ML-HSE06 hybrid DFT gives LuBeAsTe (space group P3m1) a refr. index of 3.0.
ML-r2SCAN meta-GGA predicts that MgHgSi2As4 (space group I-4) has a refr. index of 3.4.
ML-PBE0, of the electrons alone, at long wavelengths gives Ba3Si6O6(SeCl2)3Cl4 (space group P3) a refr. index of 1.7.
ML-r2SCAN and HSE06 predicts that Sc3As2Pt3Au2F30 (space group Cc) has a refr. index of 1.67.